A fitted model's guesses for real and hypothetical materials.

NiZr3S6 [R-3]; ML-DFT-r2SCAN; mean sound speed: 3.3 km/s
Sc2Ga2SiSb2Pd6Pt7 [Amm2]; ML-DFT-r2SCAN; mean sound speed: 2.2 km/s